Compound  Symmetry  Case  Functional  Ionization potential [eV]
NaZnP  P4/nmm  (001) surface  ML-r²SCAN  2.40